A fitted model's guesses for materials that may not exist (not simulated directly).

ML-r2SCAN+rVV10 gives trigonal ScFeGeTe [P3m1] a C12 of 44 GPa.